Estimated by a model fitted to DFT

compound	functional	remark	result
rock-salt NbN(100)/rhombohedral RbIO3(11-20) junction	ML-predicted r2SCAN+rVV10	this method failed a lab check: work of separation	work per unit area to separate the interface into two free surfaces 1.23 J/m^2
cubic Ca(111)/cubic K2SnCl6(110) junction	ML-predicted r2SCAN+rVV10	this method failed a lab check: work of separation	work per unit area to separate the interface into two free surfaces 2.15 J/m^2
Ca(001) on HfO2(001) (baddeleyite structure)	ML-predicted r2SCAN+rVV10	this method failed a lab check: a work of adhesion's change between two substrates	reversible work per unit area to separate the interface into two free surfaces 1.76 J/m^2
hexagonal WB2(0001)/hexagonal ScB2(10-11) junction	ML-predicted r2SCAN+rVV10	-	work per unit area to separate the interface into two free surfaces 4.32 J/m^2
P63/mmc Zr(10-10) on Immm Nb3B4(001)	ML-predicted r2SCAN+rVV10	-	work per unit area to separate the interface into two free surfaces 4.35 J/m^2
TiAl3-type NbGa3(112)/hexagonal Nb2GaC(0001) junction	ML-predicted r2SCAN+rVV10	-	work per unit area to separate the interface into two free surfaces 4.23 J/m^2
CsCl-type TiRe(100)/orthorhombic PdSi(101) junction	ML-predicted r2SCAN+rVV10	-	work per unit area to separate the interface into two free surfaces 4.56 J/m^2
Mg(0001) on LaScO3(100) (orthorhombic perovskite structure)	ML-predicted r2SCAN+rVV10	this method failed a lab check: a work of adhesion's change between two substrates	reversible work per unit area to separate the interface into two free surfaces 1.01 J/m^2
P63/mmc SrIn2P2(0001) on P-3m1 BaMg2Bi2(0001)	ML-predicted r2SCAN+rVV10	-	work per unit area to separate the interface into two free surfaces 1 J/m^2
cubic spinel ZnAl2S4(111)/hexagonal CaIn2P2(0001) junction	ML-predicted r2SCAN+rVV10	-	work per unit area to separate the interface into two free surfaces 1.36 J/m^2
cubic YSb(100)/chalcopyrite-type ZnSnSb2(110) junction	ML-predicted r2SCAN+rVV10	this method failed a lab check: work of separation	work per unit area to separate the interface into two free surfaces 0.73 J/m^2
monoclinic Te2O5(100)/cubic Na2S(111) junction	ML-predicted r2SCAN+rVV10	-	work per unit area to separate the interface into two free surfaces 1.29 J/m^2